Machine-learning estimates for materials that may not exist (not simulated directly):

With ML-r2SCAN with HSE06's shift, we obtain for amorphous Zr0.83Al0.09Ta0.08OxNy (N/(N+O) = 0.5) (remark: a learned potential made the glass; this method failed a lab check) an estimated Tauc gap of 3.06 eV.
With ML-r2SCAN with HSE06's shift, we obtain for amorphous Si0.92Mg0.08OxNy (N/(N+O) = 0.4) (remark: a learned potential made the glass; this method failed a lab check) an estimated Tauc gap of 5.31 eV.
With ML-r2SCAN with HSE06's shift, we obtain for amorphous Ge3Sb4Te93 (remark: a learned potential made the glass; this method failed a lab check) an estimated Tauc gap of 0.47 eV.
With ML-r2SCAN with HSE06's shift, we obtain for amorphous Al0.89Hf0.11OxNy (N/(N+O) = 0.46) (remark: a learned potential made the glass; this method failed a lab check) an estimated Tauc gap of 4.22 eV.
Calculations on amorphous As8Ge39Te53 with ML-r2SCAN with HSE06's shift (remark: a learned potential made the glass; this method failed a lab check) yield an estimated Tauc gap of 0.42 eV.
Calculations on amorphous Ta0.65Ti0.23Ge0.09Sn0.03O2.325 with ML-r2SCAN with HSE06's shift (remark: a learned potential made the glass; this method failed a lab check) yield an estimated Tauc gap of 4.41 eV.
With ML-r2SCAN with HSE06's shift, we obtain for amorphous Al0.4Mg0.23Nb0.19Hf0.18O1.665 (remark: a learned potential made the glass; this method failed a lab check) an estimated Tauc gap of 4.58 eV.
Calculations on amorphous Si10Sn11Te79 with ML-r2SCAN with HSE06's shift (remark: a learned potential made the glass; this method failed a lab check) yield an estimated Tauc gap of 0.48 eV.